Crystal & Space group & Method & Predicted band gap [eV] \\
\hline
SrMn$_{2}$O$_{4}$ & Pmmn & ML-r²SCAN+U & 2.29 \\